Surrogate-model predictions

ML-estimated HSE06 predicts that the Mo_Hf-Zr_Hf complex in monoclinic HfO2 [P21/c] has a binding energy associated with Mo_Hf(-3) + Zr_Hf(0) → Mo_Hf–Zr_Hf(-3) of 0.05 eV. surrogate HSE06 predicts that Ba occupying one Ti site and a single O interstitial side by side in anatase (TiO2) has a charge-neutral pair binding energy of 0.96 eV. ML-HSE06 gives the Sn_Al substitutional defect in the first coordination shell of Zr substituting for Al in α-Al2O3 a complex binding energy with E_F at the conduction band's bottom of 1.04 eV. ML-predicted HSE06 predicts that a N atom at an interstitial site beside a F interstitial in 4H-SiC has an energy lowering upon pairing, F_i(+1) + N_i(+1) → F_i–N_i(+2) of 1.7 eV. ML-HSE06 gives an extra, interstitial oxygen atom beside a fluorine interstitial in bixbyite In2O3 a binding energy (attraction positive) for F_i(0) + O_i(+1) → F_i–O_i(+1) of 0.77 eV. estimated HSE06 predicts that a complex of C at an O site and Sc in place of one Ga atom in monoclinic Ga2O3 has a binding energy with the Fermi level at the conduction band's bottom of -0.59 eV. ML-estimated HSE06 gives the Sb_Sn-Te_O pair in rutile SnO2 a binding energy (Fermi level at the valence band's top) of -1.56 eV. estimated HSE06 gives N at an interstitial site in the first coordination shell of Be substituting for Ga in wurtzite GaN a neutral binding energy of 3.18 eV. ML-HSE06 predicts that the first-neighbour pair formed by interstitial Ni and one S atom in place of a host P atom in ZB InP has a E_B (neutral) of 0.04 eV. ML-predicted HSE06 gives Ag on Si's site next to Te on Si's site in diamond cubic Si [Fd-3m] a binding energy for Ag_Si(-1) + Te_Si(0) → Ag_Si–Te_Si(-1) of 2.16 eV. estimated HSE06 predicts that Si on Mo's site next to Ta on Mo's site in 2H-MoS2 has a binding energy when E_F lies at mid-gap of -0.36 eV. surrogate HSE06 predicts that a F_i interstitial beside a Nb_Ge substitution in α-quartz GeO2 [P3121] has a complex binding energy for total charge 0 of 1.44 eV. ML-HSE06 gives a Fe interstitial beside F substituting for O in monoclinic ZrO2 [P21/c] a binding energy (positive if they attract) (between neutral defects) of 0.42 eV. ML-predicted HSE06 gives substitutional Na on the Al site as a nearest neighbour of N substituting for O in rhombohedral LaAlO3 [R-3c] a binding energy (positive if they attract) (Fermi level at mid-gap) of -0.61 eV. ML-predicted HSE06 gives substitutional Cu on the In site with a vacant Ga site as its nearest neighbour in CuAu-type InGaAs2 (an ordered alloy) a binding energy with pair and constituents neutral of 0.64 eV. ML-predicted HSE06 gives the Mn_La-S_O pair in hexagonal La2O3 a complex binding energy, Mn_La(+1) + S_O(+6) → Mn_La–S_O(+7) of 0.55 eV. ML-estimated HSE06 gives one Ga atom in place of a host Cd atom in the first coordination shell of Br occupying one Te site in zinc-blende CdTe a binding energy at E_F = the conduction band's bottom of -0.04 eV. ML-HSE06 gives the F_N-Cr_i pair in hexagonal BN a pair binding energy at total charge 0 of 3.13 eV. ML-predicted HSE06 gives Ga on Si's site next to Ga on Si's site in β-Si3N4 a binding energy (positive if they attract) (Ga_Si(0) + Ga_Si(0) → Ga_Si–Ga_Si(0)) of 0.38 eV. ML-HSE06 predicts that a vacancy left by a missing In atom with O at an interstitial site as its nearest neighbour in crystalline InGaZnO4, with Ga and Zn ordered in rows has a stabilization energy of the pair in v_In(-1) + O_i(0) → v_In–O_i(-1) of 2.13 eV. ML-estimated HSE06 predicts that O replacing a Si atom beside a B_Ge substitution in zinc-blende SiGe [F-43m] (an ordered alloy) has a fixed-charge binding energy for B_Ge(-1) + O_Si(+1) → B_Ge–O_Si(0) of 0.59 eV. ML-predicted HSE06 predicts that a Ti atom occupying a Si site paired with a N atom at an interstitial site in hafnon, HfSiO4 has a binding energy (positive if they attract) (Fermi level at the conduction band's bottom) of -0.71 eV. ML-HSE06 gives the nearest-neighbour configuration of Cd occupying one Ga site and a single Mg atom replacing Ga in zinc-blende GaSb [F-43m] a binding energy (positive if they attract) (Cd_Ga(-1) + Mg_Ga(-1) → Cd_Ga–Mg_Ga(-2)) of -0.25 eV. estimated HSE06 gives P at a site normally held by W and one Cd atom in place of a host W atom on neighbouring sites in tungstenite (WS2) [P63/mmc] an energy lowering upon pairing, Cd_W(-1) + P_W(-1) → Cd_W–P_W(-2) of 0.08 eV. estimated HSE06 predicts that Mn on Al's site next to interstitial Co in wurtzite AlN has a binding energy in the neutral charge state of 3.42 eV. ML-estimated HSE06 gives an interstitial H atom and substitutional Te on the O site side by side in HfZrO4 [Pc] (an ordered alloy) an energy gain upon Te_O(+6) + H_i(+1) → Te_O–H_i(+7) of -0.46 eV. ML-predicted HSE06 predicts that the C_Y-Na_Y pair in cubic Y2O3 [Ia-3] has a neutral-state association energy of 4.9 eV. ML-estimated HSE06 predicts that one Cu atom in place of a host Ga atom paired with the In-on-Ga substitution at nearest-neighbour distance in zinc-blende GaP has a binding energy associated with Cu_Ga(-2) + In_Ga(0) → Cu_Ga–In_Ga(-2) of 0.03 eV. ML-HSE06 gives Ge on Si's site next to interstitial Cu in alpha-quartz SiO2 a binding energy (positive if they attract) (Ge_Si(0) + Cu_i(+2) → Ge_Si–Cu_i(+2)) of 0.04 eV. surrogate HSE06 gives the V_F defect as a nearest neighbour of O occupying one F site in fluorite CaF2 a binding energy for all-neutral constituents of 4.5 eV. estimated HSE06 predicts that a complex of arsenic in place of one carbon atom and palladium replacing a carbon atom in cubic diamond (C) has a binding energy (positive if they attract) (Fermi level at the conduction band's bottom) of 2.99 eV. estimated HSE06 predicts that an extra K atom between lattice sites immediately neighbouring Se substituting for As in zinc-blende AlAs has a pair binding energy for a Fermi level at the conduction band's bottom of 0.04 eV.